Estimates, from a fitted model

V₁₂As₅ (I4/m, tetragonal): ML-estimated incompressibility = 162 gigapascals

ML-estimated bulk modulus of Ba₀.₂₁K₀.₇₉O₂ at 300 K: 24.8 GPa

We note that Al₀.₉Ga₀.₁N has an ML-estimated compression modulus of 203 GPa.

Students should remember that Ta2W2S9 (P21/c) has an ML-estimated volume modulus of 61 GPa.

fwiw the ML-estimated polycrystalline bulk modulus of Ta2Zr (Fd-3m) is 175 gigapascals